CaMoF5 (space group C2/c) by ML-r2SCAN and r2SCAN+rVV10 -> highest polar LO phonon frequency 649 cm^-1
Cl₂F₁₂Sr₇ (space group P6̄) by ML-r²SCAN -> highest polar LO phonon frequency 395 cm^-1
EuH₄Mg (space group Cmcm) by ML-r²SCAN -> highest polar LO phonon frequency 1494 cm^-1
AsHfO₆V (space group P4₂nm) by ML-r2SCAN+U and HSE06 -> highest polar LO phonon frequency 808 cm^-1
HgMgSe₄Sn (space group I4̄) by ML-r2SCAN and r2SCAN+rVV10 -> highest polar LO phonon frequency 307 cm^-1
caesium tetrabromozincate (Cs₂ZnBr₄) (space group Pnma) by ML-r2SCAN+rVV10 and r2SCAN -> highest polar LO phonon frequency 240 cm^-1
Nb2Ag25Te5N3O20 (space group P-1) by ML-r²SCAN -> highest polar LO phonon frequency 931 cm^-1
barium molybdate(VI) (BaMoO₄) (space group I4₁/a) by ML-PBEsol+U -> highest polar LO phonon frequency 882 cm^-1